# Machine-learning estimates for real and hypothetical materials (not first-principles results)

With ML-HSE06, we obtain for Cu4Bi4Br2Cl2O3 in R-3m a predicted VBM–CBM gap of 1.02 eV.
Calculations on ZrNiGe(101) in Pnma with ML-r2SCAN yield a vacuum work function of 3.57 eV.
With ML-r2SCAN, we obtain for the (001) surface of Pt2SnGa4Te in Pnnm a vacuum work function of 4.47 eV.
With ML-r2SCAN+rVV10 with HSE06 band edges, we obtain for BaTi2O5(001) [C2] with a NiSi2(111) [Fm-3m] overlayer (remark: this method failed a lab check) an electron barrier height of 1.14 eV.
With ML-r2SCAN, we obtain for Li3NbO3 in C2/m a clamped-ion permittivity ε∞ computed with the r2SCAN functional of 6.13.
Calculations on a H interstitial defect in ordered Cd0.5Zn0.5Te in I-42d with an ML model of the study of a defect (r2SCAN+rVV10, against HSE06's band edges) (remark: further charges may be stable) yield a defect formation energy (DFE) with EF at the center of the band gap, under defect-favoring growth conditions of 2.12 eV.
With ML-r2SCAN, we obtain for YNi3Ga2(11-22) in P6/mmm a vacuum work function of 4.08 eV.
Calculations on As10H14N2O4S in P-1 with ML-r2SCAN+rVV10 yield a predicted VBM–CBM gap of 2.55 eV.
With ML-r2SCAN, we obtain for a neutral missing Se atom in CuCr3Se6 in I4_1/amd (Se-rich) a formation energy of 1.77 eV.
With ML-r2SCAN with HSE06's shift, we obtain for a-Sn–Sb–Te (5 at.% Sn, 31 at.% Sb and 64 at.% Te) (remark: a learned potential made the glass; this method failed a lab check) a predicted Tauc bandgap Eg of 0.57 eV.
Calculations on 1L-ZrS2 supported on Pt3Sn(111) with ML-r2SCAN+rVV10 with HSE06 band edges (remark: this method failed a lab check) yield an electron barrier height of 0.47 eV.
With ML-HSE06, we obtain for the (10-14) surface of RhHoS3 in R-3c (from the bulk band edges) (remark: 4f levels left out) an ionization potential of 6.19 eV.
Calculations on amorphous Al76Si15B9 oxynitride with 5% N with ML-r2SCAN+rVV10 (remark: a learned potential made the glass) yield a Young's modulus of 138 GPa.
Calculations on amorphous Fe0.5Zr0.5O1.5N0.17 on GaN with ML-r2SCAN with hybrid band edges (remark: a learned potential made the glass; this method failed a lab check) yield a conduction-band edge of Fe0.5Zr0.5O1.5N0.17 above that of GaN of 1.09 eV.
With ML-r2SCAN, we obtain for LaMgAgAu in F-43m a G of 15.3 GPa.
Calculations on Sr3ZrAl7Ga7Se12 in R-3m with ML-r2SCAN+rVV10 yield a predicted VBM–CBM gap of 0.03 eV.
Calculations on a CuPd(110)/V2O5(001) (shcherbinaite structure) stack with ML-r2SCAN+rVV10 with HSE06 band edges yield an electron barrier height of 0.51 eV.
With ML-r2SCAN+rVV10, we obtain for the (111) surface of Cr3Ir in Pm-3n a surface energy per unit area of 2.81 J/m^2.
With ML-r2SCAN+rVV10, we obtain for InBa2 in Pbam an incompressibility of 17.6 GPa.
With ML-r2SCAN, we obtain for BaCoTe5Pd3 in P3m1 a plasma frequency ωp of 2.65 eV.
With ML-PBEsol, we obtain for Y5U7Zn7Sb2 in P-4m2 a bulk resistivity at room temperature of 155 μΩ-cm.
With ML-r2SCAN+rVV10, we obtain for Cu3Mg(110) in Pm-3m a vacuum work function of 4.15 eV.
With ML-r2SCAN+U+rVV10, we obtain for Tl2VCl5(101) in P4/mmm a surface energy per unit area of 0.23 J/m^2.
With ML-r2SCAN+rVV10, we obtain for a-Nb–Si–As–Se (28 at.% Nb, 23 at.% Si, 30 at.% As and 19 at.% Se) (remark: a learned potential made the glass) a formation energy per atom (E_form) of -0.35 eV atom⁻¹.